Values estimated by a neural network for known or invented materials (not calculations).

ML-r2SCAN and r2SCAN+rVV10 run on In20Ga4Bi6S45 [#225] finished: electronic permittivity = 8
ML-HSE06 run on Mg2RhF8 [C2/m] finished: electronic permittivity = 2.5
ML-r2SCAN run on KLiAgSbS4 [P31] finished: electronic permittivity by r2SCAN = 4.9
ML-r2SCAN+U and HSE06 run on Mn2(SO3)F2 [#62] finished: electronic permittivity = 2.7
ML-r2SCAN run on Al15Sn8SbO32 [P1] finished: electronic permittivity = 3.6
ML-r2SCAN run on ScSi2O6 [#2] finished: electronic permittivity = 2.8
ML-r2SCAN run on Pd2CoO6 [P42/mnm] finished: electronic permittivity by r2SCAN = 18
ML-r2SCAN run on TaNbO5 [#2] finished: electronic permittivity by r2SCAN = 5.1
ML-HSE06 run on CuTi2O2(PO4)2 [#14] finished: electronic permittivity = 3.5
ML-r2SCAN run on BaAg4Te3 [#123] finished: electronic permittivity by r2SCAN = 10
ML-HSE06 run on Pt3TiO8 [#166] finished: electronic permittivity = 6.0
ML-r2SCAN and HSE06 run on GdInFeBiO6 [#155] finished: electronic permittivity = 5.1
ML-HSE06 run on BaTeNF5 [#8] finished: electronic permittivity = 2.4
ML-HSE06 run on BaAg2F8 [#5] finished: electronic permittivity = 2.6
ML-HSE06 run on K7Mo3O13 [#36] finished: electronic permittivity = 2.5
ML-r2SCAN run on NaMgF3 [Pm-3m] finished: electronic permittivity = 1.9
ML-HSE06 run on B6As [R-3m] finished: electronic permittivity = 7.0
ML-HSE06 run on LaAlCrN4 [#11] finished: electronic permittivity = 6.1
ML-r2SCAN run on CsLuFe4Te6O20 [#12] finished: electronic permittivity by r2SCAN = 4.6
ML-HSE06 run on ScCrO4 [#35] finished: electronic permittivity = 5.1
ML-HSE06 run on Rb2MgSe2 [#17] finished: electronic permittivity = 3.6
ML-HSE06 run on DyPaO4 [#141] finished: electronic permittivity = 4.6
ML-r2SCAN run on Hf2N2O [#164] finished: electronic permittivity = 7.1
ML-HSE06 run on Dy2MgHfO6 [#14] finished: electronic permittivity = 3.8
ML-PBEsol+U, on the structure from r2SCAN+rVV10 run on LiCoS2 [#194] finished: electronic permittivity = 12
ML-r2SCAN run on Li3GaTe3 [#14] finished: electronic permittivity by r2SCAN = 5.4
ML-r2SCANh run on SbNbO5 [#9] finished: electronic permittivity = 4.3
ML-r2SCAN+U and HSE06 run on RaMn2(Sb2O7)2 [#1] finished: electronic permittivity = 3.8
ML-r2SCAN run on Cd3Ti2O7 [#36] finished: electronic permittivity by r2SCAN = 5.9
ML-HSE06 run on RbRhSeS [#160] finished: electronic permittivity = 8
ML-r2SCAN run on PdSiSe3 [#12] finished: electronic permittivity by r2SCAN = 7.8
ML-HSE06 run on La2B4O9 [#2] finished: electronic permittivity = 3.3